Machine-learning estimates, not calculations

According to ML-estimated r2SCAN+rVV10, cubic scandium arsenide (100)/cubic cadmium telluride (110) (remark: this method failed a lab check: work of separation) has an ideal work of separation (W_sep) of 0.39 J m-2.